Estimated by a model fitted to DFT

Q: What does surrogate r2SCAN give for vacancy-mediated S diffusion in ZrO2 in P42/nmc (tetragonal, on O's site, paired with a vacancy of O, charge 0)?
A: The rate-limiting migration barrier is 2.58 eV.

Q: What does surrogate HSE06 give for a Pd_Si substitution beside a Ga_Si substitution in silicon (remark: shallow levels aren't counted)?
A: The energy of the 0/-1 transition above the valence band top is 0.78 eV.

Task: estimate the ML-HSE06 result for an extra, interstitial Co atom beside substitutional Cl on the O sublattice in rutile TiO2 (remark: shallow levels aren't counted).
Answer: ε(+2/+1) above the valence band maximum 3.06 eV

Task: estimate the surrogate HSE06 result for Sb on Zn's site next to Sc on Zn's site in wurtzite ZnO (remark: shallow levels aren't counted).
Answer: location of ε(+4/+3) above the valence band edge 1.07 eV

Q: What does ML-estimated HSE06 give for the C_W-V_Se pair in 2H-WSe2 in P63/mmc?
A: The complex binding energy with E_F at the conduction band's bottom is 0.4 eV.

Task: estimate the estimated r2SCAN result for Ta_int [+2] in HfZrO4 (ordered ferroelectric).
Answer: activation energy for migration 2.27 eV

Q: What does surrogate r2SCAN give for Cr interstitial in the +1 charge state in rhombohedral YOF?
A: The rate-limiting migration barrier is 2.03 eV.

Task: estimate the estimated HSE06 result for the Mg_B-V_N complex in h-BN in P63/mmc (remark: shallow levels aren't counted).
Answer: thermodynamic +1/0 level above the valence band 1.14 eV

Q: What does ML-r2SCAN give for the interstitial N atom with charge +3 in monoclinic HfO2?
A: The migration energy is 1.91 eV.

Task: estimate the ML-predicted HSE06 result for a Fe atom occupying an In site paired with Fe on the In site in c-In2O3.
Answer: binding energy (positive if they attract) (Fe_In(-1) + Fe_In(0) → Fe_In–Fe_In(-1)) 0.05 eV

Task: estimate the ML-estimated HSE06 result for the Ge_Ga-Cr_i pair in zinc-blende GaAs (remark: shallow levels aren't counted).
Answer: depth of the +2/+1 level below the CBM 0.75 eV

Task: estimate the ML-r2SCAN result for Sn_i with charge 0 in SiC in F-43m (3C).
Answer: migration barrier 2.08 eV

Q: What does surrogate HSE06 give for a nearest-neighbor pair of interstitial Li and a Se_O substitution in orthorhombic Si2N2O (remark: shallow levels aren't counted)?
A: The energy of the +2/+1 transition above the valence band top is 0.18 eV.

Task: estimate the surrogate HSE06 result for the 1NN complex of F occupying one O site with As at a site normally held by O in α-quartz SiO2 (remark: shallow levels aren't counted).
Answer: +3/+2 level, VBM-referenced 0.26 eV

Q: What does ML-estimated HSE06 give for Nb on Cd's site next to a vacancy of Cd in zinc-blende CdTe?
A: The binding energy for E_F pinned at the valence band's top is 0.19 eV.

Task: estimate the surrogate HSE06 result for Re on Ga's site next to a vacancy of Ga in CuAu-I ordered InGaAs2 (an ordered alloy).
Answer: binding energy (positive if they attract) (Fermi level at the valence band's top) 0.77 eV

Task: estimate the estimated HSE06 result for B in place of one Ga atom next to Hf replacing a Zn atom in InGaZnO4 in P2/m (an ordered alloy).
Answer: complex binding energy for total charge +2 0.3 eV

Q: What does estimated HSE06 give for a Fe atom at an interstitial site next to a Ni interstitial in cubic ZnS?
A: The binding energy, neutral complex from neutral partners is 0.29 eV.

Task: estimate the estimated HSE06 result for Sb occupying one C site directly beside a vacancy on the C sublattice in cubic diamond (C) (remark: shallow levels aren't counted).
Answer: thermodynamic charge transition level (0/-1) from the valence band 2.26 eV

Task: estimate the estimated HSE06 result for As on the Si sublattice paired with Mg occupying one Si site at nearest-neighbour distance in β-Si3N4 (remark: shallow levels aren't counted).
Answer: (+1/0) level measured from the valence band maximum 0.16 eV

Task: estimate the surrogate HSE06 result for C on O's site next to Lu on Ga's site in β-Ga2O3.
Answer: binding energy (positive if they attract) (between neutral defects) -0.68 eV

Task: estimate the ML-estimated HSE06 result for a complex of Mn in place of one Ge atom and N replacing an O atom in rutile GeO2 in P42/mnm (remark: shallow levels aren't counted).
Answer: ε(+4/+2) − E_V 0.28 eV

Q: What does estimated HSE06 give for the Si_Al-Li_i complex in theta-Al2O3?
A: The binding energy (positive if they attract) (Si_Al(-1) + Li_i(+1) → Si_Al–Li_i(0)) is 1.41 eV.

Task: estimate the ML-estimated HSE06 result for the N monovacancy as a nearest neighbour of the K_i defect in wurtzite AlN (remark: shallow levels aren't counted).
Answer: -1/-2 level relative to the VBM 5.56 eV